ML-r²SCAN+U predicts that Pd₃SO₆ (R3̄) (T = 300 K) has a Λ_median of heat-carrying phonons of 62 nm.
ML-r²SCAN+rVV10 gives RbP (P212121) (at 300 K) a Λ_median of heat-carrying phonons of 9 nm.
ML-r²SCAN+U predicts that MgMnV₃B₂O₁₀ (Fdd2) (T = 300 K) has a Λ_median of heat-carrying phonons of 39 nm.
ML-r²SCAN+U predicts that Tl₈Ru₈O₂₇ (C2) (T = 300 K) has a Λ_median of heat-carrying phonons of 9 nm.
ML-r²SCAN predicts that CuAl₂Cr₃Se₈ (R3m) (T = 300 K) has a Λ_median of heat-carrying phonons of 154 nm.
ML-r²SCAN predicts that CoC₂S₂N₂ (R3c) (T = 300 K) has a Λ_median of heat-carrying phonons of 20 nm.
ML-r²SCAN gives Li₄HfF₈ (Pnma) (T = 300 K) a Λ_median of heat-carrying phonons of 14 nm.
ML-r²SCAN gives SrMgO2 (P3121) (at 300 K) a Λ_median of heat-carrying phonons of 22 nm.